Estimated by a model fitted to DFT

compound	space group	case	theory	remark	result
zinc-blende GaP	F-43m	single I atom replacing P paired with a single W atom replacing Ga at nearest-neighbour distance	ML-predicted HSE06	shallow levels aren't counted	+2/+1 level below the conduction band minimum 1.26 eV
α-quartz SiO2	-	first-neighbour pair formed by one Sn atom in place of a host Si atom and the Ga-on-Si substitution	estimated HSE06	shallow levels aren't counted	ε(+1/0) measured down from the conduction band edge 7.62 eV